These calculated values have been blurred a little, so none is exact

approximate DFT-HSE06 predicts that a Nb dopant on a Sn site complexed with the Sn vacancy in rutile SnO2 (P4_2/mnm, No. 136) (remark: the host may rearrange around Nb_Sn–v_Sn(0); Nb_Sn–v_Sn can rearrange into a lower defect; v_Sn(0) can rearrange into a lower defect; the host may rearrange around v_Sn(0); v_Sn can rearrange into a lower defect) has a complex binding energy (neutral pair from neutral constituents, > 0 is attractive) of 3 eV.